A fitted model's guesses for possibly hypothetical materials.

* Ca₀.₅Pb₀.₅Zr₀.₅Ge₀.₅O₃/CaSn₀.₇₅Hf₀.₂₅O₃ interface, (001) orientation, at the in-plane lattice constant of SrSnO₃: an ML model of a dielectric-dependent hybrid+SOC (remark: this method failed a lab check) conduction band step from Ca₀.₅Pb₀.₅Zr₀.₅Ge₀.₅O₃ to CaHf₀.₂₅Sn₀.₇₅O₃ -0.56 eV
* β-In₀.₅Al₀.₅GaO₃/β-In₀.₂₅Al₀.₇₅GaO₃ interface, (001) orientation, at the in-plane lattice constant of β-In₀.₂₅Ga₁.₇₅O₃: an ML model of a dielectric-dependent hybrid+SOC (remark: this method failed a lab check) conduction band step from β-Al₀.₅In₀.₅GaO₃ to β-Al₀.₇₅In₀.₂₅GaO₃ 0.40 eV
* β-Al₀.₇₅In₀.₅Ga₀.₇₅O₃/β-Al₁.₂₅In₀.₅Ga₀.₂₅O₃ interface, (010) orientation, at the in-plane lattice constant of β-Al₁.₅In₀.₂₅Ga₀.₂₅O₃: an ML model of a dielectric-dependent hybrid+SOC (remark: this method failed a lab check) conduction band step from β-Al₀.₇₅In₀.₅Ga₀.₇₅O₃ to β-Al₁.₂₅In₀.₅Ga₀.₂₅O₃ 0.48 eV
* β-In₀.₅Al₀.₅GaO₃/β-In₀.₂₅Al₀.₇₅GaO₃ interface, (2̄01) orientation, at the in-plane lattice constant of β-AlGaO₃: an ML model of a dielectric-dependent hybrid+SOC (remark: this method failed a lab check) conduction band step from β-Al₀.₅In₀.₅GaO₃ to β-Al₀.₇₅In₀.₂₅GaO₃ 0.49 eV
* SrZr0.25Ge0.75O3/CaGeO3 on SrTiO3(001): an ML model of a dielectric-dependent hybrid+SOC (remark: this method failed a lab check) conduction band step from SrZr₀.₂₅Ge₀.₇₅O₃ to CaGeO₃ -1.05 eV
* β-Ga₂O₃/β-Al₁.₂₅In₀.₅Ga₀.₂₅O₃ interface, (010) orientation, at the in-plane lattice constant of β-Al₀.₂₅Ga₁.₇₅O₃: an ML model of a dielectric-dependent hybrid+SOC (remark: this method failed a lab check) conduction band step from β-Ga₂O₃ to β-Al₁.₂₅In₀.₅Ga₀.₂₅O₃ 0.37 eV
* SrGe₀.₅Hf₀.₅O₃/Pb₀.₅Sr₀.₅TiO₃ interface, (001) orientation, at the in-plane lattice constant of CaSnO₃: an ML model of a dielectric-dependent hybrid+SOC (remark: this method failed a lab check) conduction band step from SrHf₀.₅Ge₀.₅O₃ to Sr₀.₅Pb₀.₅TiO₃ -2.86 eV
* CaSnO3/La0.5Bi0.5Al0.5Ga0.5O3 on PbZr0.5Hf0.5O3(001): an ML model of a dielectric-dependent hybrid+SOC (remark: this method failed a lab check) conduction band step from CaSnO₃ to La₀.₅Bi₀.₅Al₀.₅Ga₀.₅O₃ 0.44 eV
* lead titanate/lanthanum scandate interface, (001) orientation, at the in-plane lattice constant of SrTiO₃: an ML model of a dielectric-dependent hybrid+SOC (remark: this method failed a lab check) conduction band step from PbTiO₃ to LaScO₃ 2.80 eV
* La₀.₅Y₀.₅Al₀.₂₅Sc₀.₇₅O₃/PbTi₀.₅Sn₀.₅O₃ interface, (001) orientation, at the in-plane lattice constant of KTa₀.₅Sb₀.₅O₃: an ML model of a dielectric-dependent hybrid+SOC (remark: this method failed a lab check) conduction band step from La₀.₅Y₀.₅Al₀.₂₅Sc₀.₇₅O₃ to PbSn₀.₅Ti₀.₅O₃ -2.31 eV
* sodium tantalate/potassium niobate interface, (001) orientation, at the in-plane lattice constant of GdScO₃: an ML model of a dielectric-dependent hybrid+SOC (remark: this method failed a lab check) conduction band step from NaTaO₃ to KNbO₃ -1.03 eV
* β-Ga₁.₅Al₀.₅O₃/β-Al₁.₂₅In₀.₅Ga₀.₂₅O₃ interface, (2̄01) orientation, at the in-plane lattice constant of β-Al₀.₂₅Ga₁.₇₅O₃: an ML model of a dielectric-dependent hybrid+SOC (remark: this method failed a lab check) conduction band step from β-Al₀.₅Ga₁.₅O₃ to β-Al₁.₂₅In₀.₅Ga₀.₂₅O₃ 0.24 eV
* LaAl0.25Sc0.75O3/KTa0.75Nb0.25O3 on KTaO3(001): an ML model of a dielectric-dependent hybrid+SOC (remark: this method failed a lab check) conduction band step from LaAl₀.₂₅Sc₀.₇₅O₃ to KTa₀.₇₅Nb₀.₂₅O₃ -2.90 eV
* BaTi₀.₇₅Hf₀.₂₅O₃/lead hafnate interface, (001) orientation, at the in-plane lattice constant of BaZr₀.₇₅Ti₀.₂₅O₃: an ML model of a dielectric-dependent hybrid+SOC (remark: this method failed a lab check) conduction band step from BaHf₀.₂₅Ti₀.₇₅O₃ to PbHfO₃ 0.64 eV
* AgNbO3/Ba0.5Pb0.5Sn0.25Ti0.75O3 on Ba0.5Pb0.5TiO3(001): an ML model of a dielectric-dependent hybrid+SOC (remark: this method failed a lab check) conduction band step from AgNbO₃ to Ba₀.₅Pb₀.₅Sn₀.₂₅Ti₀.₇₅O₃ 0.41 eV